Surrogate-model predictions for real and hypothetical materials.

| compound | space group | theory | result |
|---|---|---|---|
| LaMg4Ga7Sn4O24 | No. 5 | ML-r2SCAN | mean longitudinal polar phonon 66 meV |
| BaPt2GaSn | No. 119 | ML-r2SCAN | reflectance (dip in reflectance) 38 % |